Read every value below as a machine-learned estimate of what the stated method would give, not as a calculation or measurement. Some random noise has been added.

The entry for an Ag–P defect pair (AgSn–PO) in rutile stannic oxide (P4$_2$/mnm) records the surrogate DFT-HSE06 binding energy (positive if they attract) (between neutral defects) as 2.9 eV.
In this work, the pair binding energy (energy cost of separating the pair) for neutral pair from neutral constituents for the indium–scandium complex (InGa–ScGa) in wurtzite gallium nitride at the surrogate DFT-HSE06 level is 0.6 eV.
For a system consisting of a vacancy of Zn next to Cd on Zn's site in ZnTe (F-43m), the surrogate DFT-HSE06 binding energy (positive if they attract) (between neutral defects) is 0.6 eV.
The value we adopt for the surrogate DFT-HSE06 binding energy of the complex (isolated defects minus complex) for neutral pair from neutral constituents of the W-Pd pair (W_Al–Pd_i) in θ-Al2O3 (C2/m, No. 12) is about 2.0 eV.
Within the surrogate DFT-HSE06 approximation, the binding energy of the complex for neutral pair from neutral constituents (isolated defects minus complex) for H on O's site next to interstitial Ru in Cu2O (Pn-3m) takes the value 2.4 eV.
